# Surrogate-model predictions (not calculations)

When strontium hafnium oxide (Sr₃HfO₅) (P2/c) is calculated with ML-HSE, the ε_∞ is 3.4. When Sc₂Ni₃Al intermetallic (P6₃/mmc) is calculated with ML-r²SCAN, the bulk modulus B_0 is 136 GPa. When the (010) facet of thallium cadmium zinc sulfide (Tl₂Cd₂ZnS₄) (Ibam) (from the bulk band edges) is calculated with ML-r²SCAN+rVV10, the valence band maximum below the vacuum level is 5.3 eV. We ran ML-r²SCAN+rVV10 on glassy La₂O₃-Al₂O₃-MgO (molar ratio 50.4:20.5:29.1) (remark: a learned potential made the glass) and found that its Young's modulus E is 90 GPa. We ran ML-r²SCAN on the amorphous HfO₂–crystalline ZnAlN₂ interface (remark: a learned potential made the glass) and found that its unrelaxed work of adhesion is 2.8 J/m^2. When Au₂SCl₂ (P1̄) is calculated with ML-r²SCAN+rVV10, the valence-band hole effective mass is 0.6 m₀. We ran ML-r²SCAN on the dilute limit of W doping in copper (Cu) (I4/mmm) and found that its solution energy referenced to the solute's elemental chemical potential is 2.5 eV. We ran ML-r²SCAN on the (001) facet of chromium diarsenide (CrAs₂) (C2/m) and found that its E_vac − E_F is 5.0 eV. We ran ML-r²SCAN on strontium gold silver nitride (Sr₄AuAgN₂) (Amm2) and found that its plasma frequency is 0.9 eV. We ran ML-r²SCAN on a solid solution of sulfur in copper at a temperature of 750 K and found that its free energy of grain boundary segregation is -0.9 eV. We ran ML-r²SCAN on amorphous Si82Al18 oxynitride with 45% N (remark: a learned potential made the glass) and found that its static relative permittivity is 6.7. When yttrium nickel ruthenium germanide (Y₂NiRuGe₂) (P4̄m2) is calculated with ML-r²SCAN, the plasma frequency is 2.9 eV. When Rb₃Bi(PO₄)₂ (P3̄m1) is calculated with ML-HSE, the predicted band gap is 5.1 eV. We ran ML-r²SCAN on the (011) facet of VGa₆Ru₂Au₃ intermetallic (Fmmm) and found that its surface energy σ is 1.1 J/m^2. We ran ML-r²SCAN on a film of YPb₂ on Ge (110) and found that its interfacial energy γ is 0.1 J/m^2. When amorphous Y71Ta15Si14 oxide is calculated with ML-r²SCAN with HSE06's shift (remark: a learned potential made the glass; this method failed a lab check), the predicted Tauc gap energy E_T is 5.3 eV.